| compound | space group | case | theory | remark | result |
|---|---|---|---|---|---|
| monoclinic Ra₃SeO₆ | Pm | - | ML-HSE06 | - | enthalpy of formation -1.93 eV per atom |
| triclinic V₃YGa₂O₁₂ | P-1 | - | ML-HSE06 | - | estimated E_gap 4.34 eV |
| La(001) deposited on anti-CdI2-type Nb₂C(01−12) | - | - | ML-r2SCAN+rVV10 | this method failed a lab check | reversible work per unit area to separate the interface into two free surfaces 2.75 J/m2 |
| Sr5In4Te4Se7 | Imm2 | neutral Sr vacancy, Sr-rich | ML-r2SCAN+rVV10 | - | formation enthalpy 6.31 eV |
| In₀.₅₆₂₅Al₀.₄₃₇₅As/Al₀.₃₁₂₅Ga₀.₆₈₇₅As₀.₇₅Sb₀.₂₅ grown on Zn₀.₆₂₅Mg₀.₃₇₅Se(001) | - | - | ML-HSE06 + SOC | this method failed a lab check | valence band offset ΔEv (positive if lower in Al₀.₃₁₂₅Ga₀.₆₈₇₅As₀.₇₅Sb₀.₂₅) -0.28 eV |
| rhombohedral TiO | R-3 | (0001) slab | ML-r2SCAN | - | surface energy 1.60 J/m2 |
| amorphous Si74Y11Ta7La8 oxide | - | - | ML-r2SCAN | a learned potential made the glass | estimated bandgap with tail states 4.37 eV |
| amorphous Ge42Ga22S36 | - | - | ML-r2SCAN+D3 | a learned potential made the glass | estimated band gap Eg excluding band-tail states 1.56 eV |
| tetragonal Pb₂NbTaS₄ | I4/mmm | - | ML-r2SCAN | - | estimated E_gap 0.00 eV |
| In₀.₃₁₂₅Ga₀.₆₈₇₅As₀.₅₆₂₅P₀.₄₃₇₅/AlAs grown on GaAs(110) | - | - | ML-HSE06 + SOC | this method failed a lab check | valence band offset ΔEv (positive if lower in AlAs) 0.44 eV |
| Al2Cd3Ag2Ge | C2 | (100) surface | ML-r2SCAN | - | E_vac − EF 4.26 eV |
| rhombohedral YAu₃O₆ | R-3 | vacancy-mediated O self-diffusion, ion charge: -2, path: the easiest | ML-r2SCAN on a learned potential's paths | - | migration barrier 1.20 eV |